## Mg2SnMnN4 [P1], N vacancy
ML-HSE06 results
remark: further charges may be stable
transition level above valence band (+1/0): 1.16 eV